Output of a DFT surrogate for materials that may not exist (not simulated directly).

According to ML-HSE06, K2Na2BeP2 [C2/m] has a predicted band gap of 2.04 eV.

According to ML-HSE06, CaSc2Te4 [No. 74] has a predicted band gap of 0.86 eV.

At the ML-HSE06 level, Sr8RuIr3O16 [I-4] shows a predicted band gap of 0.75 eV.

According to ML-HSE06+D3, Tl2Sb2Se3 [No. 189] has a predicted band gap of 0.36 eV.

At the ML-HSE06 level, La2ScGeO6 [No. 146] shows a predicted band gap of 3.99 eV.

At the ML-HSE06 level, lanthanum oxide [No. 11] shows a predicted band gap of 4.79 eV.

At the ML-HSE06 level, CuGaSeS [No. 25] shows a predicted band gap of 1.24 eV.

At the ML-HSE06 level, Sr4LiB15As2P6 [No. 128] shows a predicted band gap of 0.99 eV.

At the ML-HSE06 level, La4ScTe5 [No. 89] shows a predicted band gap of 0.00 eV.

According to ML-GW (G0W0 from r²SCAN), Y2SeS2 [P-1] has a predicted band gap of 3.43 eV.

According to ML-HSE06, K2AgH2F8 [No. 14] has a predicted band gap of 2.61 eV.

At the ML-HSE06 level, Na2LiTaTe2Se2 [P-42m] shows a predicted band gap of 2.57 eV.

At the ML-HSE06 level, YNaO2 [No. 62] shows a predicted band gap of 5.42 eV.

At the ML-HSE06 level, Mg2GeH6Br2N4 [No. 9] shows a predicted band gap of 4.59 eV.

At the ML-HSE06 level, double perovskite Sr2ErTaO6 (remark: 4f levels left out) shows a predicted band gap of 5.52 eV.

According to ML-HSE06, Li3Sr2TaO6 [Fddd] has a predicted band gap of 5.50 eV.